junction between AlxGa1−xP (x = 0.8125) and In0.0625Al0.9375As0.0625P0.9375 (substrate: AlAs0.36P0.64(001)) | ML-HSE06 with spin–orbit coupling (remark: this method failed a lab check) | Ev(first layer) - Ev(second layer): 0.06 eV
junction between InxAl1−xP (x = 0.9375) and In0.5Al0.5As0.0625P0.9375 (substrate: InP(001)) | ML-HSE06 with spin–orbit coupling (remark: this method failed a lab check) | Ev(first layer) - Ev(second layer): 0.04 eV
AlAs/In0.9375Al0.0625P on GaAs(001) | ML-HSE06 with spin–orbit coupling (remark: this method failed a lab check) | Ev(first layer) - Ev(second layer): -0.19 eV
junction between In0.6875Ga0.3125As0.75P0.25 and AlAs (substrate: Al0.875Ga0.125P0.6875Sb0.3125(110)) | ML-HSE06 with spin–orbit coupling (remark: this method failed a lab check) | Ev(first layer) - Ev(second layer): 0.69 eV
junction between In0.0625Al0.9375As0.3125P0.6875 and AlP (substrate: Al0.5625Ga0.4375P(001)) | ML-HSE06 with spin–orbit coupling (remark: this method failed a lab check) | Ev(first layer) - Ev(second layer): 0.36 eV
junction between InxAl1−xSb (x = 0.875) and CdxMg1−xSe (x = 0.4375) (substrate: In0.75Al0.25As(001)) | ML-HSE06 with spin–orbit coupling (remark: this method failed a lab check) | Ev(first layer) - Ev(second layer): 2.26 eV
Si0.6875Ge0.21875Sn0.09375/Si0.875Sn0.125 on Si0.5Ge0.5(001) | ML-HSE06 with spin–orbit coupling (remark: this method failed a lab check) | Ev(first layer) - Ev(second layer): 0.08 eV
MgSe0.375Te0.625/In0.5Ga0.5As0.9375P0.0625 on InP(001) | ML-HSE06 with spin–orbit coupling (remark: this method failed a lab check) | Ev(first layer) - Ev(second layer): -0.67 eV
junction between In0.9375Al0.0625As0.125P0.875 and CdSe (substrate: InP(001)) | ML-HSE06 with spin–orbit coupling (remark: this method failed a lab check) | Ev(first layer) - Ev(second layer): 0.30 eV
junction between Hg0.5625Cd0.4375S0.25Se0.75 and HgxCd1−xSe (x = 0.5) (substrate: AlSb(001)) | ML-HSE06 with spin–orbit coupling (remark: this method failed a lab check) | Ev(first layer) - Ev(second layer): 0.00 eV
Ge/Al0.375Ga0.625P on Si0.96Ge0.04(110) | ML-HSE06 with spin–orbit coupling (remark: this method failed a lab check) | Ev(first layer) - Ev(second layer): 1.53 eV
junction between GaSb and In0.1875Al0.8125As0.3125Sb0.6875 (substrate: InAs(110)) | ML-HSE06 with spin–orbit coupling (remark: this method failed a lab check) | Ev(first layer) - Ev(second layer): 0.53 eV